ML estimates for real and hypothetical materials (not first-principles results):

ML-r²SCAN and r²SCAN+rVV10 predicts that K5PaSe5 [C2/m, No. 12] has an ε_s of 8.6. ML-HSE06 predicts that Lu2ZnO4 [Fd-3m] has an ε_s of 15.3.